Estimated by a model fitted to DFT

{"formula": "LaCuO3(11-20) [R-3c]/Si3N4(10-10) [P31c] interface", "xc": "ML-r²SCAN+rVV10", "remark": "this method failed a lab check: work of separation", "work of separation [J/m²]": 3.97}
{"formula": "Fm-3m Fe3Al(110) on C2/m Ga4GeO8(001)", "xc": "ML-r²SCAN+rVV10", "remark": "this method failed a lab check: work of separation", "work of separation [J/m²]": 2.69}
{"formula": "Fd-3m LiGa(110) on Pa-3 SrN2O6(110)", "xc": "ML-r²SCAN+rVV10", "remark": "this method failed a lab check: work of separation", "work of separation [J/m²]": 1}
{"formula": "Pd3Sn(111) [Pm-3m]/ZrSe2(0001) [P-3m1] interface", "xc": "ML-r²SCAN+rVV10", "remark": "this method failed a lab check: work of separation", "work of separation [J/m²]": 0.9}
{"formula": "Sr(111) deposited on RuO2(100) (rutile type)", "xc": "ML-r²SCAN+rVV10", "remark": "this method has passed no lab check, and failed one on pairs that react", "work of separation [J/m²]": 3.24}
{"formula": "HoTl(100) [Pm-3m]/Bi(01-12) [R-3m] interface", "xc": "ML-r²SCAN+rVV10", "work of separation [J/m²]": 1.91}
{"formula": "TbHg(100) [Pm-3m]/PrCd(100) [Pm-3m] interface", "xc": "ML-r²SCAN+rVV10", "work of separation [J/m²]": 2.59}
{"formula": "TiRu(100) [Pm-3m]/BAsO4(100) [I-4] interface", "xc": "ML-r²SCAN+rVV10", "remark": "this method failed a lab check: work of separation", "work of separation [J/m²]": 3.61}
{"formula": "LaH2(110) [Fm-3m]/VN(100) [Fm-3m] interface", "xc": "ML-r²SCAN+rVV10", "work of separation [J/m²]": 1.61}
{"formula": "K(111) [Im-3m]/TiSe2(0001) [P-3m1] interface", "xc": "ML-r²SCAN+rVV10", "work of separation [J/m²]": 1.2}
{"formula": "Cr(110) deposited on CaCO3(10−14) (calcite type)", "xc": "ML-r²SCAN+rVV10", "remark": "this method failed a lab check: a work of adhesion's change between two substrates", "work of separation [J/m²]": 1.06}
{"formula": "P6/mmm YSi2(11-20) on Pm-3m MgAu(111)", "xc": "ML-r²SCAN+rVV10", "work of separation [J/m²]": 1.72}
{"formula": "P63/mmc GaSe(0001) on R-3m Bi2Se3(0001)", "xc": "ML-r²SCAN+rVV10", "work of separation [J/m²]": 0.22}
{"formula": "Pd4S(001) [P-42_1c]/Si3Ge(110) [P-4m2] [diamond structure (100)] interface", "xc": "ML-r²SCAN+rVV10", "remark": "this method failed a lab check: work of separation", "work of separation [J/m²]": 3.96}
{"formula": "P6/mmm HfB2(11-20) on R-3c LaAlO3(01-12)", "xc": "ML-r²SCAN+rVV10", "remark": "this method failed a lab check: work of separation", "work of separation [J/m²]": 2.6}
{"formula": "NaBr(100) [Fm-3m]/SrSnO3(010) [Pnma] interface", "xc": "ML-r²SCAN+rVV10", "work of separation [J/m²]": 1.13}
{"formula": "Y3Ge5(001) [Fdd2]/ThOS(001) [P4/nmm] interface", "xc": "ML-r²SCAN+rVV10", "remark": "this method failed a lab check: work of separation", "work of separation [J/m²]": 0.87}
{"formula": "NbN(10-10) [P-6m2]/BiInO3(110) [Pna2_1] interface", "xc": "ML-r²SCAN+rVV10", "remark": "this method failed a lab check: work of separation", "work of separation [J/m²]": 1.12}
{"formula": "Os(0001) [P6_3/mmc]/TaB2(10-11) [P6/mmm] interface", "xc": "ML-r²SCAN+rVV10", "work of separation [J/m²]": 4.25}
{"formula": "NiGe(001) [Pnma]/Fe4N(100) [Pm-3m] interface", "xc": "ML-r²SCAN+rVV10", "work of separation [J/m²]": 3.39}
{"formula": "Im-3m Ta(110) on Fd-3m YPt2(110)", "xc": "ML-r²SCAN+rVV10", "work of separation [J/m²]": 4.18}
{"formula": "MoP(10-10) [P-6m2]/LaRh(111) [Cmcm] interface", "xc": "ML-r²SCAN+rVV10", "work of separation [J/m²]": 2.76}
{"formula": "P42/nmc Nb4O5(100) on P6222 NbGe2(10-10)", "xc": "ML-r²SCAN+rVV10", "work of separation [J/m²]": 3.73}
{"formula": "Ra(110) [Im-3m]/V5Si3(110) [I4/mcm] interface", "xc": "ML-r²SCAN+rVV10", "work of separation [J/m²]": 1.81}